# Approximate values from a learned model for possibly hypothetical materials

According to ML-r²SCAN+rVV10, AlRh$_5$S$_8$ (#9) (temperature: 300) has a mean lattice thermal conductivity with one isotope of each element at 300 K by the Boltzmann equation in r2SCAN of 10.0 W/(m K). According to ML-r2SCAN, Y$_7$Ga (#225) has a plasma frequency of 2.08 eV.